Learned estimates of DFT results for possibly hypothetical materials (not calculations)

formula  symmetry  method  interband ε2 (3 eV)
In<sub>6</sub>YCa  P4/mmm  ML-r2SCAN  8
Al<sub>7</sub>Zr  Fm-3m  ML-r2SCAN  17
Li<sub>4</sub>Au<sub>3</sub>ScBa<sub>2</sub>  P-4m2  ML-r2SCAN  4.3
AuPt<sub>3</sub>La<sub>8</sub>  R-3m  ML-r2SCAN+rVV10  5.9
Ga<sub>2</sub>InGe<sub>2</sub>  I4/mmm  ML-r2SCAN  20
Sc<sub>15</sub>C<sub>19</sub>  P4/mnc  ML-r2SCAN  8
AuYbSb  P6<sub>3</sub>mc  ML-r2SCAN  19
In<sub>5</sub>ZnY<sub>6</sub>  Cmmm  ML-r2SCAN  14
CuCoBiO<sub>6</sub>  I-4m2  ML-r2SCAN+U  6.2
YCu<sub>6</sub>Si<sub>6</sub>Ag<sub>2</sub>Pd<sub>3</sub>  C2/m  ML-r2SCAN  12
tetragonal BiIr2Ca5  I4/mcm  ML-r2SCAN  11
Au<sub>2</sub>Pt<sub>4</sub>Ni<sub>4</sub>Fe  R-3m  ML-r2SCAN  12
IrPd<sub>2</sub>SrAs  P4/nmm  ML-r2SCAN  10
Ta<sub>2</sub>B<sub>3</sub>PdW<sub>3</sub>  R-3  ML-r2SCAN  18
Pd<sub>2</sub>Pt<sub>2</sub>Zr  C2/m  ML-r2SCAN  19
BaAgN  C2/m  ML-r2SCAN+rVV10  4.7